Learned estimates of DFT results for possibly hypothetical materials (not first-principles results).

- ScCoGaZn in F-43m: ML-r2SCAN meta-GGA largest sphere-integrated spin magnetic moment 1.4 μB
- Cr2Rh6Zn in C2/m, monoclinic: ML-r2SCAN meta-GGA largest sphere-integrated spin magnetic moment 2.7 μB
- V12GaIn3 in Pmmm, orthorhombic: ML-r2SCAN meta-GGA largest sphere-integrated spin magnetic moment 1.6 μB
- YMn2AsS2 in P21/m, monoclinic: ML-r2SCAN meta-GGA largest sphere-integrated spin magnetic moment 3.9 μB